ordered Ba0.5Ca0.5O [Pnma], substitutional S impurity at the O site (S_O) by ML-DFT-HSE06 (remark: further charges may be stable) → (0/1−) acceptor level above the valence band 4.51 eV
Dy2OS2 [P21/c], substitutional Mg impurity at the Dy site (Mg_Dy) by ML-r2SCAN with HSE06 band edges (remark: further charges may be stable; 4f levels left out) → (0/1−) acceptor level above the valence band 0.36 eV
silicon pyrophosphate (SiP2O7) [P63/m], substitutional B impurity at the Si site (B_Si) by ML-r2SCAN with HSE06 band edges (remark: further charges may be stable) → (0/1−) acceptor level above the valence band 2.28 eV
La2ZnSnS5 [Cmc21], substitutional N impurity at the S site (N_S) by ML-DFT-HSE06 (remark: further charges may be stable) → (0/1−) acceptor level above the valence band 0.04 eV
magnesium tantalate (MgTa2O6) [Pbcn], Ta-on-Mg antisite defect (Ta_Mg) by ML-DD-RSH-CAM (remark: further charges may be stable) → (0/1−) acceptor level above the valence band 5.84 eV
ordered Ge0.3125Si0.6875 [Cm], substitutional N impurity at the Ge site (N_Ge) by ML-DD-RSH-CAM (remark: further charges may be stable) → (0/1−) acceptor level above the valence band 0.69 eV
Ca5PN5 [Pbcm], N-on-P antisite defect (N_P) by ML-r2SCAN with HSE06 band edges (remark: further charges may be stable) → (0/1−) acceptor level above the valence band 1.81 eV
RbTl2Ho(PO4)2 [P-3m1], Rb-site vacancy (V_Rb) by ML-r2SCAN with HSE06 band edges (remark: further charges may be stable; 4f levels left out) → (0/1−) acceptor level above the valence band 1.08 eV
Y2ZnS4 [Pnma], substitutional Mg impurity at the Y site (Mg_Y) by ML-DFT-HSE06 (remark: further charges may be stable) → (0/1−) acceptor level above the valence band 0.32 eV
ordered Hf0.5Ti0.5O2 [P2/c], substitutional Al impurity at the Ti site (Al_Ti) by ML-DD-RSH-CAM (remark: further charges may be stable) → (0/1−) acceptor level above the valence band 1.63 eV
Ba2SiSe4 [P21/m], substitutional K impurity at the Ba site (K_Ba) by ML-DD-RSH-CAM (remark: further charges may be stable) → (0/1−) acceptor level above the valence band 0.58 eV
Mg2GeS4 [Pnma], interstitial Ge by ML-r2SCAN with HSE06 band edges (remark: further charges may be stable) → (0/1−) acceptor level above the valence band 2.75 eV
LaZnPO [P4/nmm], substitutional N impurity at the O site (N_O) by ML-r2SCAN with HSE06 band edges (remark: further charges may be stable) → (0/1−) acceptor level above the valence band 0.00 eV
chalcopyrite MgSnP2, P-site vacancy (V_P) by ML-DD-RSH-CAM (remark: further charges may be stable) → (0/1−) acceptor level above the valence band 1.35 eV
yttrium tungstate (Y2W3O12) [Pbcn], substitutional Mg impurity at the Y site (Mg_Y) by ML-r2SCAN with HSE06 band edges (remark: further charges may be stable) → (0/1−) acceptor level above the valence band 1.61 eV
BaSr3Cd4Si4 [I-4m2], native Si interstitial (Si_i) by ML-DFT-HSE06 (remark: further charges may be stable) → (0/1−) acceptor level above the valence band 0.35 eV
Nd2In2S3O3 [P42212], O-on-In antisite defect (O_In) by ML-DFT-HSE06 (remark: further charges may be stable; 4f levels left out) → (0/1−) acceptor level above the valence band 1.19 eV
PaTe2Se3 [P-3m1], O on Se's site by ML-r2SCAN with HSE06 band edges (remark: further charges may be stable) → (0/1−) acceptor level above the valence band 0.78 eV
Sr6CaZr(BO3)6 [R-3], substitutional Fe impurity at the Sr site (Fe_Sr) by ML-DFT-HSE06 (remark: further charges may be stable) → (0/1−) acceptor level above the valence band 4.54 eV
FrNaF2 [P4/nmm], Fr-on-Na antisite defect (Fr_Na) by ML-DD-RSH-CAM (remark: further charges may be stable) → (0/1−) acceptor level above the valence band 9.31 eV
Na2CuSbS3 [P21/c], substitutional Mg impurity at the Cu site (Mg_Cu) by ML-DFT-HSE06 (remark: further charges may be stable) → (0/1−) acceptor level above the valence band 1.94 eV
Ge2TeSe [Pm], interstitial H by ML-DFT-HSE06 (remark: further charges may be stable) → (0/1−) acceptor level above the valence band 0.01 eV
BaMg(SO4)2 [C2/m], Li on Mg's site by ML-r2SCAN with HSE06 band edges (remark: further charges may be stable) → (0/1−) acceptor level above the valence band 1.66 eV
magnesium titanate (MgTiO3) [R-3], substitutional Rh impurity at the Mg site (Rh_Mg) by ML-r2SCAN with HSE06 band edges (remark: further charges may be stable) → (0/1−) acceptor level above the valence band 4.32 eV